These calculated values have been blurred a little, so none is exact

β-Ga2O3 (C2/m), C on O's site next to Mg on Ga's site / approximate hybrid DFT (HSE06) (remark: the host may rearrange around C_O–Mg_Ga(+3)) / E(3+/2+) - E$_{VBM}$ 2.34 eV
HfO2 (Pca21), Al on Hf's site next to Sr on Hf's site / approximate hybrid DFT (HSE06) (remark: the host may rearrange around Al_Hf–Sr_Hf(+3); the host may rearrange around Al_Hf–Sr_Hf(0)) / E(3+/0) - E$_{VBM}$ 0.79 eV